{"formula": "P-4m2 InGaSb2(100) [zincblende (110)] on R-3m CuRhO2(10-14)", "xc": "ML-r2SCAN+rVV10", "remark": "this method failed a lab check", "work per unit area to separate the interface into two free surfaces [J/m^2]": 1.69}
{"formula": "hafnium(0001)/Sr3SnO(110) junction, lattice match 2", "xc": "ML-r2SCAN+rVV10", "remark": "this method failed a lab check", "work per unit area to separate the interface into two free surfaces [J/m^2]": 1.13}
{"formula": "BaB2Se6(001)/zinc tin phosphide (110) junction", "xc": "ML-r2SCAN+rVV10", "remark": "this method failed a lab check", "work per unit area to separate the interface into two free surfaces [J/m^2]": 0.38}
{"formula": "tantalum diboride (0001)/Zn2PN3(100) junction", "xc": "ML-r2SCAN+rVV10", "remark": "this method failed a lab check", "work per unit area to separate the interface into two free surfaces [J/m^2]": 2.54}
{"formula": "iron diarsenide (010)/silica(100) (P4_12_12) junction", "xc": "ML-r2SCAN+rVV10", "remark": "this method failed a lab check", "work per unit area to separate the interface into two free surfaces [J/m^2]": 1.61}
{"formula": "SrPd5(0001)/ZnPdF6(01-12) junction", "xc": "ML-r2SCAN+rVV10", "remark": "this method failed a lab check", "work per unit area to separate the interface into two free surfaces [J/m^2]": 2.18}
{"formula": "platinum(100)/barium magnesium tungstate (100) junction", "xc": "ML-r2SCAN+rVV10", "remark": "this method failed a lab check", "work per unit area to separate the interface into two free surfaces [J/m^2]": 1.67}
{"formula": "SrNb4O6(001)/trigonal germanium dioxide (10-10) junction", "xc": "ML-r2SCAN+rVV10", "remark": "this method failed a lab check", "work per unit area to separate the interface into two free surfaces [J/m^2]": 2.41}
{"formula": "zirconium nitride (100)/aluminum arsenate (0001) junction", "xc": "ML-r2SCAN+rVV10", "remark": "this method failed a lab check", "work per unit area to separate the interface into two free surfaces [J/m^2]": 2.33}
{"formula": "Ca2ZnN2(001)/Co2MnAl(110) junction", "xc": "ML-r2SCAN+rVV10", "remark": "this method failed a lab check", "work per unit area to separate the interface into two free surfaces [J/m^2]": 1.38}
{"formula": "I4/mmm In(101) on P42/mnm Bi2MgO6(110)", "xc": "ML-r2SCAN+rVV10", "remark": "this method failed a lab check", "work per unit area to separate the interface into two free surfaces [J/m^2]": 3.57}
{"formula": "P-6m2 TaN(10-10) on P4mm PbTiO3(100)", "xc": "ML-r2SCAN+rVV10", "remark": "this method failed a lab check", "work per unit area to separate the interface into two free surfaces [J/m^2]": 1.44}
{"formula": "vanadium phosphide (10-10)/Nb4O5(201) junction", "xc": "ML-r2SCAN+rVV10", "remark": "this method failed a lab check", "work per unit area to separate the interface into two free surfaces [J/m^2]": 2.08}
{"formula": "magnesium iodide (0001)/actinium oxychloride (001) junction", "xc": "ML-r2SCAN+rVV10", "remark": "this method failed a lab check", "work per unit area to separate the interface into two free surfaces [J/m^2]": 0.23}
{"formula": "SrMg2Sb2(0001)/lutetium iodide (0001) (R-3) junction", "xc": "ML-r2SCAN+rVV10", "remark": "this method failed a lab check", "work per unit area to separate the interface into two free surfaces [J/m^2]": 0.22}
{"formula": "tin dioxide (100)/silver sulfate (111) junction, lattice match 2", "xc": "ML-r2SCAN+rVV10", "remark": "this method failed a lab check", "work per unit area to separate the interface into two free surfaces [J/m^2]": 0.75}